Estimates for ideal, clean interfaces

hexagonal WB2(0001) on cubic LuMg(111); ML-estimated r2SCAN+rVV10; work of separation: 3.78 J/m^2
cubic ZrRh3(100) on L10 NbIr(101); ML-estimated r2SCAN+rVV10; work of separation: 4.76 J/m^2
fcc Al(100) on monoclinic Ir4Si5(001); ML-estimated r2SCAN+rVV10; work of separation: 2.86 J/m^2
orthorhombic ScGe(001) on trigonal ZrSe2(0001); ML-estimated r2SCAN+rVV10 (remark: this method failed a lab check: work of separation); work of separation: 0.79 J/m^2
fcc Au(100) on cubic VH2(110); ML-estimated r2SCAN+rVV10; work of separation: 2.37 J/m^2
Pnnm CuSe2(010) on I4/mmm TiAl3(001); ML-estimated r2SCAN+rVV10; work of separation: 2.93 J/m^2
hexagonal WC(10-11) on tetragonal TiAlN2(110) [rock salt (100)]; ML-estimated r2SCAN+rVV10; work of separation: 2.55 J/m^2
I-42d CuInTe2(001) on Pa-3 PtAs2(110); ML-estimated r2SCAN+rVV10; work of separation: 1.31 J/m^2
Ba(110)/NbN(001) (rock salt structure) interface; ML-estimated r2SCAN+rVV10 (remark: this method has passed no lab check, and failed one on pairs that react); work of separation: 1.11 J/m^2
β′-NbRu(111) on orthorhombic Nb2C(100); ML-estimated r2SCAN+rVV10; work of separation: 4.77 J/m^2
rhombohedral CuInO2(11-20) on chalcopyrite CuBS2(101); ML-estimated r2SCAN+rVV10; work of separation: 0.97 J/m^2
Fm-3m Ir(111) on R-3c NaNO3(10-14); ML-estimated r2SCAN+rVV10 (remark: this method failed a lab check: work of separation); work of separation: 0.61 J/m^2
antifluorite Be2C(111) on hexagonal MoTe2(0001); ML-estimated r2SCAN+rVV10; work of separation: 0.37 J/m^2
cubic BaSnO3(100) on cubic CsPbF3(100); ML-estimated r2SCAN+rVV10; work of separation: 1.32 J/m^2
cubic SrPd2(111) on cubic Sc3InN(111); ML-estimated r2SCAN+rVV10; work of separation: 2.27 J/m^2
tetragonal Zr2Si(101) on trigonal TiSe2(0001); ML-estimated r2SCAN+rVV10; work of separation: 1.68 J/m^2